Rough figures, taken from calculations and perturbed at random

Task: estimate the approximate HSE06 result for W on interstitial sites in the 0 charge state in zinc-blende AlAs (remark: At the highest saddle the closed shell isn't the lowest electronic state; If the spin changes on the way, to 2 unpaired electrons, the barrier in r2SCAN could be as low as 2.65 eV).
Answer: migration enthalpy (in all three dimensions) 3.28 eV

Task: estimate the approximate r2SCAN result for the interstitial C atom in charge state -2 in YOF (R-3m) (rhombohedral) (remark: At the highest saddle the closed shell isn't the lowest electronic state).
Answer: diffusion barrier (within the (0 0 1) plane) 2.75 eV

Q: What does approximate r2SCAN give for S_O bound to a nearest-neighbour O vacancy carrying total charge +2 in polar orthorhombic HfO2?
A: The migration energy (along [0 0 1]) is 1.34 eV.

Task: estimate the approximate r2SCAN result for Cl migration by the vacancy mechanism in SnO (P4/nmm) (tetragonal, on O's site, paired with a vacancy of O, charge +3) (remark: The lowest form's or the saddle's largest moves, in the smaller cell and then in HSE06, add up to over 0.8 Å, so HSE06's value is less sure).
Answer: kinetic barrier to long-range diffusion (within the (0 0 1) plane) 0.64 eV

Q: What does approximate r2SCAN give for vacancy-mediated Li diffusion in ZnS (F-43m) (zinc-blende, on Zn's site, paired with a vacancy of Zn, charge -3) (remark: The guest and the vacancy have formal charges of one sign, so they may repel, and be kept together only by the definition)?
A: The energy barrier for diffusion (excluding formation) (in all three dimensions) is 1.47 eV.

Q: What does approximate HSE06 give for the K interstitial with charge +1 in GaN (P63mc) (wurtzite)?
A: The migration enthalpy (within the (0 0 1) plane) is 0.35 eV.

Task: estimate the approximate r2SCAN result for Ge interstitial in the +4 charge state in HfSiO4 (I41/amd) (zircon-type) (remark: r2SCAN's barrier changed by +0.46 eV from the smaller supercell to the larger, so it may not be converged in the cell's size).
Answer: migration barrier (along [0 0 1]) 1.11 eV

Q: What does approximate HSE06 give for Ni migration by the interstitial mechanism in ZrO2 (P21/c) (monoclinic, charge +2) (remark: At the highest saddle the closed shell isn't the lowest electronic state; If the spin changes on the way, to 2 unpaired electrons, the barrier in r2SCAN could be as low as 3.06 eV; If the spin changes on the way, to 2 unpaired electrons, the barrier in HSE06 could be as low as 2.79 eV)?
A: The energy barrier for diffusion (excluding formation) (within the (1 0 0) plane) is 3.82 eV.